# Approximate values from a learned model for known or invented materials (not calculations)

* Al2B (I4/mcm), (100) surface: an ML model of the study of adsorption in HSE06+D4 (starting from r²SCAN's structures) adsorption energy of H by HSE06+D4 -0.53 eV
* NaHf<sub>3</sub>N<sub>4</sub> (I4/mmm), (213)-oriented surface: ML-DFT-r2SCAN adsorption energy of O by r2SCAN -0.82 eV
* CaZn<sub>2</sub>Sb<sub>2</sub> (P-3m1), (10-11)-oriented surface: ML-RPBE adsorption energy of H by RPBE 0.87 eV
* Se3B4 (Immm), (112) surface: ML-DFT-r2SCAN adsorption energy of F by r2SCAN -0.88 eV
* PbSn<sub>3</sub>Se<sub>4</sub> (Pm-3m), (110)-oriented surface: an ML model of the study of adsorption in HSE06 (starting from r²SCAN+rVV10's structures) adsorption energy of S by HSE06 0.71 eV
* Sc<sub>2</sub>AsTe (P-4m2), (100)-oriented surface: ML-RPBE adsorption energy of OH by RPBE -1.52 eV
* W<sub>6</sub>Pd<sub>5</sub>Si<sub>6</sub> (Amm2), (110)-oriented surface: an ML model of the study of adsorption in HSE06 (starting from r²SCAN's structures) adsorption energy of CO by HSE06 -2.00 eV
* Ca<sub>2</sub>La<sub>2</sub>O<sub>5</sub> (P-1), (10-1)-oriented surface: an ML model of the study of adsorption in HSE06+D4 (starting from r²SCAN's structures) adsorption energy of H2O by HSE06+D4 -0.87 eV
* TiCa<sub>3</sub> (R-3m), (10-14)-oriented surface: ML-DFT-r2SCAN adsorption energy of OOH by r2SCAN 1.06 eV
* Ti2Ge5 (C2/c), (10-1) surface: ML-BEEF-vdW, on RPBE's structures adsorption energy of CO by BEEF-vdW -1.00 eV
* Zr2Se (P63/mmc), (0001) surface: an ML model of the study of adsorption in HSE06+D4 (starting from r²SCAN's structures) adsorption energy of CO by HSE06+D4 -2.88 eV
* Sn<sub>3</sub>SiN<sub>2</sub> (P6<sub>3</sub>/mmc), (10-10)-oriented surface: an ML model of the study of adsorption in HSE06+D4 (starting from r²SCAN+rVV10's structures) adsorption energy of CO by HSE06+D4 -0.60 eV